Formula, Space group, Case, Functional, Remark, Result
Ba6Ti3Sn9Pb2O32, P4bm, -, ML-r²SCAN, -, electronic permittivity 4.61
trigonal Ta2C(01-11)/monoclinic Li3TaO4(001) contact, -, -, ML-r2SCAN+rVV10 with HSE06 band edges, this method failed a lab check, electron barrier 1.91 eV
Be4B on SiGe(001), -, -, ML-r²SCAN, -, interface energy 1.44 J/m²
stannite-type copper magnesium tin sulfide, -, B_Sn, ML-DD-RSH-CAM, further charges may be stable, transition level above valence band (0/-1) 0.91 eV